1. C7H5BrClAsO2 (P1): ML-r²SCAN+rVV10 hole mass 5.4 m_e
2. SrLa2Nb2WO12 (P21/c): ML-r2SCAN conduction-band effective mass 5.4 m_e
3. LiBr (110) [Fm-3m]/BaTe (100) [Fm-3m] heterointerface: ML-r²SCAN+rVV10 with HSE06 band edges hole barrier from the film into the substrate -2.28 eV
4. Co0.54Fe0.2B0.15La0.11 amorphous alloy: ML-r2SCAN (remark: a learned potential made the glass; the modulus is about 15% above a fully relaxed glass's) elastic modulus 110 GPa
5. monolayer h-BN on IrTe2: ML-r²SCAN+rVV10 unrelaxed work of separation W_sep 0.25 J/m^2
6. interface of NaTaO3 with K0.5Na0.5NbO3, pseudomorphic on BiSc0.25In0.75O3(001): an ML model of a dielectric-dependent hybrid + spin-orbit coupling (remark: this method failed a lab check) electron barrier from the first layer into the second layer -0.93 eV
7. Ir3 Li1 Ti2 (100) (P4/mmm): ML-r2SCAN work function Φ 3.68 eV
8. As2 Be1 Si1 (I-42d), P-for-Si substitution (P_Si): ML-r²SCAN with HSE06 band edges (remark: further charges may be stable) charge-state transition level (+/0) referenced to the VBM 1.33 eV
9. film of ScAlN2 (010) [Pmc21] [wurtzite (10-10)] on Si3N4 (11-20) [P63/m]: ML-r²SCAN+rVV10 (remark: this method failed a lab check) W_sep 3.00 J/m^2
10. amorphous LuYO3/4H-SiC interface: ML-r²SCAN with hybrid band edges (remark: a learned potential made the glass; this method failed a lab check) ΔEc (insulator relative to the semiconductor) -0.08 eV
11. Be1 Cu3 Li3 S5 Zn1 (Pna21), Zn antisite on the S site (Zn_S): ML-r²SCAN with HSE06 band edges (remark: further charges may be stable) charge-state transition level (+/0) referenced to the VBM 1.19 eV
12. P3 Sr1 (P21/c): ML-HSE06 ε∞ 8.4